Machine-learning estimates, not calculations

## Pm-3m LaB6(111)/R-3m Ba3Nb2O8(0001) interface
surrogate r2SCAN+rVV10 results
remark: this method failed a lab check: work of separation
work of separation (WoS): 0.9 J/m^2